non-crystalline Al22.6Ge18.5O35.4N23.6 / ML-r2SCAN (remark: a learned potential made the glass) / formation energy: -1.95 eV/atom